Machine-learning estimates (not calculations):

[ML-DFT-r2SCAN] Y4PdZn(110) slab [F-43m, No. 216]: E_surf = 1.2 J/m^2
[ML-DFT-HSE06] SnV2S4 [I41/amd]: predicted E_g = 0.4 eV
[ML-r²SCAN+rVV10 with HSE06 band edges] ruthenium diboride (100)/KAgO(110) contact (remark: this method failed a lab check): n-type SBH = 0.9 eV
[ML-DFT-r2SCAN] BaCa(O2)2 [P-1]: high-frequency relative permittivity = 3.3
[ML-DD-RSH-CAM] BeZn3S4 [P-43m, No. 215], S-on-Be antisite (SBe) (remark: further charges may be stable): (0/+1) CTL above the VBM = 1.3 eV
[ML-GW (G0W0@r²SCAN)] NaTaN2 [R-3m, No. 166]: predicted E_g = 2.2 eV
[ML-r²SCAN with HSE06 band edges] NaAlAgBSe4 [P1, No. 1], native Se interstitial (Se(i)) (remark: further charges may be stable): (0/+1) CTL above the VBM = 0.4 eV
[ML-r²SCAN+rVV10 with HSE06 band edges] tribarium silicate (112)/hexagonal boron nitride (0001) junction: hole barrier from Ba3SiO5 into BN = 3.4 eV
[ML-DFT-r2SCAN] CsBiS2 [C2/c, No. 15]: clamped-ion permittivity ε_∞ computed with the r2SCAN functional = 4.6
[ML-r²SCAN+U+rVV10] Rb4Na2Mo3Br3F15 [R3m, No. 160] (remark: without LO-TO splitting): highest phonon wavenumber at q = 0 (without LO–TO splitting) = 625 1/cm
[ML-r²SCAN+rVV10 with HSE06 band edges] KInTe2(211)/cadmium metaarsenate (10-10) junction, lattice match 3: hole barrier from KInTe2 into CdAs2O6 = 3.8 eV
[an ML model of the study of adsorption in HSE06+D4 (starting from r²SCAN's structures)] HfMnSb(001) slab [P4/nmm, No. 129]: OH adsorption energy (HSE06+D4) = -1.1 eV
[ML-r²SCAN+rVV10] Hf4SbSe3(105) slab [I4/mmm, No. 139]: vacuum work function = 3.7 eV
[ML-DFT-r2SCAN] Cs2Ge2Bi5As3Au8 [P6_3mc, No. 186]: predicted E_g = 0.0 eV
[ML-DFT-r2SCAN] Y3MnCo8(02-21) slab [R3m, No. 160]: vacuum work function = 3.4 eV
[ML-r²SCAN+rVV10 with HSE06 band edges] KY2AsTe2 [P-3m1], K vacancy, in the growth that favours it most (remark: further charges may be stable): defect formation enthalpy with the Fermi energy at midgap = 0.3 eV